Y8IrCu2 (space group #12)
functional: ML-r2SCAN
estimated band gap: 0.00 eV

BaAlSiH (space group P3m1), (01-12) surface
functional: ML-r2SCAN
surface energy σ: 0.81 J/m²

amorphous GeSiSbTeSe (atomic ratio Ge:Si:Sb:Te:Se = 42:7:10:23:18)
functional: ML-r²SCAN+D3
remark: a learned potential made the glass
formation energy: 0.01 eV per atom

Cs2Ca2Cd9S12 (space group #58), temperature: 300 K
functional: ML-r²SCAN+rVV10
monoisotopic lattice thermal conductivity: 0.87 W/m·K

Sc3RuGa3 (space group #63)
functional: ML-r²SCAN+rVV10
estimated band gap: 0.00 eV

BaMg2Sb2 (space group #62), neutral barium vacancy, Ba-rich conditions
functional: ML-r²SCAN+rVV10
defect formation enthalpy ΔHf: 4.14 eV

TlTaO2F2 (space group #14)
functional: ML-HSE06
optical permittivity ε_opt: 3.57

amorphous Hf0.6Ga0.4O1.1N0.47 deposited on SiGe
functional: ML-r²SCAN with hybrid band edges
remark: a learned potential made the glass; this method failed a lab check
ΔEc (Hf0.6Ga0.4O1.1N0.47 relative to SiGe): 1.21 eV

Rb3Te4P3O5 (space group #47)
functional: ML-r2SCAN
static relative permittivity: 8.1

Sc3Pt2Co3 (space group P-62m)
functional: ML-r2SCAN
G-modulus: 44.2 GPa

Cu2HgGe2Te5Se (space group #121), neutral tellurium vacancy, Te-rich conditions
functional: ML-r²SCAN+rVV10
defect formation enthalpy ΔHf: 1.34 eV

Ba3YFe2O9 (space group #156)
functional: ML-r²SCAN+U and HSE06
optical permittivity ε_opt: 5.61

I-42d AgAlS2(101) on P21/c La2SiO5(100)
functional: ML-r²SCAN+rVV10
remark: this method failed a lab check
work of separation: 1.06 J/m²

Fm-3m Pt(111) on top of Pnma LaYO3(001)
functional: ML-r²SCAN+rVV10 with HSE06 band edges
remark: this method failed a lab check
n-type SBH: 3.90 eV

BaSi6/Si(110) Schottky contact, with segregated Ir
functional: ML-r²SCAN with HSE06 band edges
remark: this method failed a lab check
n-type SBH: 0.63 eV

Rb3IrO5 (space group #63)
functional: ML-r2SCAN
effective mass (holes): 17.9 m₀